Neural-network predictions for real and hypothetical materials

Q: What does ML-DFT-r2SCAN give for orthorhombic Gd3Pd6Sb5 in Pmmn?
A: The predicted electronic band gap is 0.00 eV.

Q: What does ML-DFT-r2SCAN give for Cr on Al's site in AlN in P63mc (remark: further charges may be stable)?
A: The (+/0) defect level above the top of the valence band is 2.73 eV.

Q: What does ML-DFT-r2SCAN give for a Ni/Ga2AsP(110) Schottky contact?
A: The interfacial energy is 0.48 J m⁻².

Task: estimate the ML-r2SCAN+rVV10 result for a-Zn0.57W0.22Si0.21Ox (remark: a learned potential made the glass).
Answer: energy of formation -2.13 eV/atom

Task: estimate the ML-DFT-HSE06 result for triclinic HgZnTe2 in P1.
Answer: predicted electronic band gap 1.13 eV

Task: estimate the ML-r2SCAN+rVV10 result for amorphous Si54Y21B18Al7 oxide (remark: a learned potential made the glass).
Answer: tensile modulus 70 GPa

Task: estimate the ML-DFT-r2SCAN result for orthorhombic Mg3Pd3In2 in Immm.
Answer: bulk modulus B 90 GPa

Task: estimate the ML-DFT-r2SCAN result for an amorphous SiO2–HfO2 dielectric stack incorporating a layer of Tl–Cs–O with cation fractions of 75% Tl and 25% Cs (remark: a learned potential made the glass; this method failed a lab check; the HfO2 is largely crystalline).
Answer: ΔV_th -1.462 V

Task: estimate the ML-r2SCAN with HSE06 band edges result for Er5Ga3 on AlGaAs2(001) (remark: this method failed a lab check; 4f levels left out).
Answer: Φ_Bn 0.49 eV

Q: What does ML-r2SCAN+U+rVV10 give for the (001) surface of K2Ti2O5 in C2/m?
A: The IP is 5.44 eV.

Task: estimate the ML-r2SCAN with hybrid band edges result for the InGaP2–amorphous P0.8Be0.2O2.2 interface (remark: a learned potential made the glass; this method failed a lab check).
Answer: conduction-band offset ΔE_c (P0.8Be0.2O2.2 relative to InGaP2) 4.25 eV

Task: estimate the ML-r2SCAN+U result for a (310)-oriented monoclinic Ca3Ti2VO9 surface in C2/m (from the bulk band edges).
Answer: IP 5.64 eV

Task: estimate the ML-DFT-r2SCAN result for monoclinic Ti5V2CuSe12 in P2/m.
Answer: bulk modulus B 51.7 GPa

Q: What does ML-DFT-r2SCAN give for tetragonal CoPt5In4 in P4/mmm?
A: The bare plasma frequency ω_pl is 5.71 eV.

Q: What does ML-r2SCAN+rVV10 give for In(001) on an YOF(0001) substrate (remark: this method failed a lab check)?
A: The interfacial work of separation is 0.30 J m⁻².

Q: What does ML-r2SCAN+rVV10 with HSE06 band edges give for Pnma LaYO3(100) on Fd-3m Ge(110), fit 3?
A: The VBO (LaYO3 − Ge) is -3.63 eV.

Task: estimate the ML-r2SCAN with HSE06's shift result for a-Ti0.52Nb0.26Bi0.2Pb0.02Ox (remark: a learned potential made the glass; this method failed a lab check).
Answer: predicted Tauc gap energy E_T 3.83 eV

Q: What does ML-r2SCAN with HSE06 band edges give for the O_i defect in triclinic SnZr3O8 in P1 (in the growth that favours it most) (remark: further charges may be stable)?
A: The formation energy for E_F in the middle of the band gap is 2.24 eV.

Q: What does ML-r2SCAN+rVV10 with HSE06 band edges give for the ScSe(100)/Sr2NBr(0001) interface (remark: this method failed a lab check)?
A: The Φ_Bn is 0.58 eV.

Task: estimate the ML-DFT-r2SCAN result for monoclinic Ba5Si2N6 in C2/m.
Answer: hole eff. mass 2.02 m_e

Q: What does ML-r2SCAN+rVV10 with HSE06 band edges give for a ZrC(100) contact to ML SnSe2 (remark: this method failed a lab check)?
A: The Φ_Bn is 0.02 eV.

Task: estimate the ML-r2SCAN+rVV10 result for a-TaBaOx (Ta:Ba = 78:22) (remark: a learned potential made the glass).
Answer: mass per unit volume 7.20 g/cc

Task: estimate the ML-r2SCAN+rVV10 with HSE06 band edges result for Pb(001) deposited on AlF3(11−20).
Answer: Φ_Bn 1.16 eV

Q: What does ML-r2SCAN+rVV10 with HSE06 band edges give for Pnma SrZnO2(001) on P43212 ZnP2(001)?
A: The VBO (SrZnO2 − ZnP2) is -1.94 eV.

Q: What does ML-DFT-r2SCAN give for Se in Ru at 700 K?
A: The free energy of solute segregation to grain boundaries is -1.21 eV.

Task: estimate the ML-r2SCAN+rVV10 result for the V_S^{0} defect in monoclinic BiSbS3 in P21/m (S-rich).
Answer: formation enthalpy 1.49 eV

Task: estimate the ML-r2SCAN with HSE06 band edges result for PdSi on O-terminated diamond(111) (remark: this method failed a lab check).
Answer: Φ_Bn 3.07 eV

Q: What does ML-r2SCAN+U+rVV10 give for a (121)-oriented tetragonal copper germanate surface in P4/m?
A: The surface energy is 0.49 J m⁻².

Q: What does ML-DFT-r2SCAN give for monoclinic KLaMgTeO6 in C2?
A: The conduction-band effective mass is 0.56 m_e.

Q: What does ML-DFT-r2SCAN give for hexagonal Sc6Hf2Zr in P-6m2?
A: The formation energy per atom is 0.04 eV/atom.

Q: What does ML-DFT-r2SCAN give for the (001) surface of K2NaCoP2 in C2/m?
A: The surface energy is 0.21 J m⁻².

Task: estimate the ML-DFT-r2SCAN result for hexagonal IrAl3 in P63/mmc (remark: without LO-TO splitting).
Answer: top zone-centre optical mode 435 cm⁻¹